Properties predicted by machine learning for known or invented materials

| Formula | Theory | Vertical distance across the interface [Å] |
|---|---|---|
| lithium niobate-type LiNbO3(11−20)–Os(0001) interface | ML-r2SCAN+rVV10 | 1.70 |
| Rh(111) on Ta-ended TaN(10−12) (tungsten carbide structure) | ML-r2SCAN+rVV10 | 1.87 |
| antifluorite-type Na2O(111)–Al3Sc(111) interface | ML-r2SCAN+rVV10 | 2.55 |
| ZrO2(100) (polar orthorhombic hafnia type)–Zr(0001) interface | ML-r2SCAN+rVV10 | 1.26 |